ML-DFT (r2SCAN) predicts that MgBeSe<sub>2</sub> in P3m1 (remark: without LO-TO splitting) has a highest Γ-point phonon frequency of 478 cm^-1.